Machine-learning estimates, not calculations

monoclinic HfO2 in P21/c, Li_Hf-Sn_Hf pair by ML-predicted HSE06 → complex binding energy, Li_Hf(-3) + Sn_Hf(0) → Li_Hf–Sn_Hf(-3) 0.17 eV